Learned estimates of DFT results for possibly hypothetical materials (not simulated directly).

[ML-HSE] Th2Se5 (thorium selenide) (#60), Se-site Mn (remark: further charges may be stable): transition level above valence band (0/-1) = 0.5 eV
[ML-DD-RSH-CAM] MgGeAs2 (I-42d), As vacancy (remark: further charges may be stable): transition level above valence band (0/-1) = 0.8 eV
[ML-r²SCAN+rVV10 with HSE06 band edges] InAlSb2 (indium aluminum antimonide) (#115), Sb-site C (remark: further charges may be stable): transition level above valence band (0/-1) = 0.0 eV
[ML-HSE] Na2Zn3F8 (sodium zinc fluoride) (#12), F-site O (remark: further charges may be stable): transition level above valence band (0/-1) = 3.2 eV
[ML-HSE] Al4Ge3O12 (#146), missing Al atom (remark: further charges may be stable): transition level above valence band (0/-1) = 1.8 eV
[ML-r²SCAN with HSE06 band edges] MgGeAsP (#9), missing As atom (remark: further charges may be stable): transition level above valence band (0/-1) = 0.8 eV
[ML-HSE] Ca2Mg2GeSi (#99), Mg-site Co (remark: further charges may be stable): transition level above valence band (0/-1) = 0.2 eV
[ML-r²SCAN with HSE06 band edges] Li2GaBS4 (#82), S-on-Ga antisite (remark: further charges may be stable): transition level above valence band (0/-1) = 1.8 eV
[ML-DD-RSH-CAM] In2AlN3 (indium aluminum nitride) (#36), Al-site Mg (remark: further charges may be stable): transition level above valence band (0/-1) = 0.7 eV
[ML-r²SCAN+rVV10 with HSE06 band edges] C4H6AgAu3 (#122), missing H atom (remark: further charges may be stable): transition level above valence band (0/-1) = 1.4 eV
[ML-r²SCAN with HSE06 band edges] BiSb3O9 (#11), Sb-site Si (remark: further charges may be stable): transition level above valence band (0/-1) = 1.1 eV
[ML-HSE] C9H14ClN3O3 (#4), missing C atom (remark: further charges may be stable): transition level above valence band (0/-1) = 3.7 eV